Machine-learning estimates, not calculations

{"formula": "Pm-3m ScRh3(110) on Im-3m Nb(110)", "xc": "ML-r2SCAN+rVV10", "work of separation [J/m^2]": 5.11}
{"formula": "MoO2 (100) (P42/mnm)/ScAlN2 (010) (Pmc21) [wurtzite (10-10)] junction", "xc": "ML-r2SCAN+rVV10", "remark": "this method failed a lab check: work of separation", "work of separation [J/m^2]": 2.51}
{"formula": "PdTe2 (0001) (P-3m1)/Ni3Sn4 (001) (C2/m) junction", "xc": "ML-r2SCAN+rVV10", "work of separation [J/m^2]": 1.24}
{"formula": "Al (111) in contact with PtSi (210)", "xc": "ML-r2SCAN+rVV10", "remark": "this method has passed no lab check, and failed one on pairs that react", "work of separation [J/m^2]": 2.33}